Au(111)/Rb2PtCl6(111) interface, fit 3 | ML-r2SCAN+rVV10 with HSE06 band edges (remark: this method failed a lab check) | Ec − EF at the interface: 0.5 eV
In21.8Ga7.9Sn5.9Zn4O60.4 glass | ML-r2SCAN+rVV10 (remark: a learned potential made the glass) | energy of formation ΔEf: -1.8 eV atom⁻¹